Properties of Fe₀.₄₇Ni₀.₅₃ (space group Fm3̄m)
ML-estimated Young's modulus: 188 GPa